compound	symmetry	system	method	remark	result
Pb(CO3)(OH)2	P21	-	ML-r2SCAN+rVV10	-	total magnetic moment per atom 0.000 μB per atom
KYSnTe2Au	P-1	for T = 300 K	ML-r2SCAN	-	c-axis phonon thermal conductivity kph 0.59 W m-1 K-1
Ca2In3Sn4	C2/m	-	ML-r2SCAN	-	average elastic wave velocity vm 1.95 km/s
NiSiCl6	R-3	for T = 300 K	ML-r2SCAN+U	-	phonon frequency below which 50% of the heat is carried 51.6 cm⁻¹
CsTlZnI4	P21/m	-	ML-r2SCAN+rVV10	-	D_calc 5.21 g cm⁻³
RhZnSe2Br	Pnma	-	ML-r2SCAN+rVV10	-	estimated derivative of the smallest direct gap with respect to ln V -0.42 eV
LiSH	P4/nmm	-	ML-r2SCAN+rVV10	-	F_vib(600 K) -18 meV atom⁻¹
P63/mmc BN(0001) on I-42d AgInS2(101)	-	-	ML-r2SCAN+rVV10	-	minimum distance across the interface d_min 3.14 Å
CaCo2O4	Fd-3m	-	ML-HSE06	-	sub-bandgap reflectance 0.138
FeRuP4	P2/m	for T = 300 K	ML-r2SCAN	-	coherence contribution to lattice thermal conductivity in percent 0.0
PuAsO4	C2/c	-	ML-r2SCAN	-	magnetisation μ0M 0.520 T
potassium zinc fluoride	P4/mbm	-	ML-r2SCAN	-	e⁻ polaron eff. mass 1.16 m₀
ScPSe	Pnma	-	ML-GW (G₀W₀@r2SCAN)	-	estimated Eg^dir 0.83 eV
YbScGe	Pnma	-	ML-r2SCAN	-	absorptive part of the interband relative permittivity at 2 eV 16.9
Hf4RhH4	I4/m	-	ML-r2SCAN	-	Q_LSP (−ε′/ε″) at 633 nm 0.08
half-Heusler LiAlSi	-	-	ML-r2SCAN	-	refraction index 3.64
Y4CTe2Se	P2/m	-	ML-r2SCAN+rVV10	-	R at λ = 633 nm 28.7 %
MnVSbO6	P42nm	-	ML-r2SCAN+U and HSE06	-	highest LO frequency of the IR-active modes 788 cm⁻¹
Fe2ScPt	P4/mmm	-	ML-r2SCAN	-	volume-normalised absorption cross-section of a small spherical particle in water over 400–700 nm 15.4 μm²/μm³
BaYGe	P4/nmm	-	ML-r2SCAN	-	TD 199 K
LiHoS2	R-3m	-	ML-r2SCAN	-	minimum lattice thermal conductivity 0.724 W m-1 K-1
La2Ru4Ge3P	P4mm	-	ML-r2SCAN	-	bulk modulus (K) 119 GPa
CaSrSi	Pnma	(001) surface, from the bulk band edges	ML-HSE06	-	electron affinity 1.79 eV
Tl2InRaI4	P2/m	-	ML-r2SCAN+rVV10	-	energy separation ΔE to the next valence band 0.754 eV
Ba2BeSb2	Ibam	V_Be	ML-HSE06	further charges may be stable	transition level ε(0/1−) measured down from the CBM 0.85 eV
Sr3SnH2	Cmcm	at 300 K	ML-r2SCAN	-	heat-capacity-weighted anharmonic linewidth-to-frequency ratio in percent 2.44
Sr2Y3Ti5Sn5Rh5	I4/mmm	-	ML-r2SCAN	-	absorptive part of the interband relative permittivity at 3 eV 14.3
Ra3PtSe2	Immm	-	ML-r2SCAN+rVV10	-	cohesive energy including spin-orbit coupling 4.33 eV atom⁻¹
Ca4MgO5	I4/m	-	ML-r2SCAN+rVV10	-	D_calc 3.43 g cm⁻³
HfMnNi4	F-43m	-	ML-r2SCAN	-	cohesive energy including spin-orbit coupling 5.00 eV atom⁻¹
KAlF6	R-3	-	ML-r2SCAN shifted to the HSE06 gap	-	ordinary index no at 589 nm (E ⊥ c) 1.41
Bi2SeS2	R3m	-	ML-r2SCAN+rVV10	-	electron effective mass along c 0.96 m₀